Estimates, from a fitted model

Columns: ML-estimated energy gap [eV]; ML-estimated thermal conductivity λ [W/mK]; ML-estimated energy of formation [eV/atom]; ML-estimated Young's modulus [GPa]; ML-estimated linear coefficient of thermal expansion [10⁻⁶/K]
Lu0.04Si2Bi1.96O7 = 4.03 1.9 -2.30 110 8
Pr₂Mn(SO)₂ = 1.84 2.3 -2.72 100 11
Y₃Ga₂N₅ = 2.85 4.5 -1.33 180 7.9
NaTb₀.₀₁Sb₀.₉₉Te₂ = 0.51 0.66 -0.50 34 26
SrYb₂(P₂O₇)₂ (#15) = 4.05 3.4 -3.11 120 8
CrSb₀.₂Bi₀.₈Se₃ = 0.47 0.8 -0.51 58 12
Li₃NbSe₄ = 2.66 2.2 -1.12 17 25
RbMgP = 1.83 3.6 -0.80 48 22